Q: What does ML-r2SCAN give for the (001) surface of Zn4IrGa8 (P4/n)?
A: The surface energy is 0.8 J/m2.

Q: What does ML-r2SCAN give for monoclinic Be3Cu15O20Sr2 (P2) (at T = 300 K)?
A: The isotopically pure lattice thermal conductivity is 4 W/(m K).

Q: What does ML-r2SCAN give for Ca and Sn on each other's sites in Ca6SnO8 (Fm-3m) (charge: 0)?
A: The energy to exchange two nearby atoms is 2.2 eV.

Task: estimate the ML-r²SCAN+rVV10 result for Cs3Ba2PuTe6 (C2/m).
Answer: predicted band gap 0.3 eV